| formula | symmetry | method | predicted band gap including spin-orbit coupling [eV] |
|---|---|---|---|
| Rb$_2$KZrSClF$_4$ | P4mm | ML-HSE06 hybrid DFT | 5.09 |
| KCd$_3$Cu$_3$Ag$_2$F$_{18}$ | P1 | ML-r2SCAN meta-GGA | 0.30 |
| C$_{17}$H$_{13}$FN$_2$OSe | P-1 | ML-HSE06 hybrid DFT | 2.83 |
| Ag5TeSe3 | P-1 | ML-r2SCAN meta-GGA | 0.00 |
| Pt$_3$Ga$_2$Se$_2$ | R-3m | ML-r2SCAN meta-GGA | 0.00 |
| PbTeS$_3$ | P2$_1$/c | ML-r2SCANh | 1.90 |
| SrCuTaSb | Cmcm | ML-r2SCAN+rVV10 | 0.00 |
| Co$_7$Au$_4$ | C2/m | ML-r2SCAN meta-GGA | 0.00 |
| B$_6$H$_7$Br$_2$Sn | P2$_1$/c | ML-HSE06 hybrid DFT | 3.73 |
| LiAgCu2Mn2O6 | C2/m | ML-HSE06 hybrid DFT | 1.98 |
| Ti$_2$H$_5$KN$_3$O$_3$PS$_2$ | P-1 | ML-HSE06 hybrid DFT | 3.05 |
| Rb2PtO3(SeO3) | P1 | ML-HSE06 hybrid DFT | 3.78 |
| RbInO$_2$ | R-3m | ML-HSE06 hybrid DFT | 3.56 |
| Sr$_3$Zr$_5$ScTiN$_{11}$ | P-1 | ML-HSE06 hybrid DFT | 1.31 |
| Rb$_2$TiTeS$_6$ | R3 | ML-r2SCAN meta-GGA | 1.17 |
| Ge$_{14}$H$_{28}$Pu$_2$O$_6$ | P-1 | ML-HSE06 hybrid DFT | 1.88 |